{"compound": "ZnSnSiO₅", "space_group": "Pnnm", "method": "ML-HSE06", "high-frequency relative permittivity": 3.01}
{"compound": "YCrMoO₆", "space_group": "Pna2₁", "method": "ML-r2SCAN+U and HSE06", "high-frequency relative permittivity": 5.29}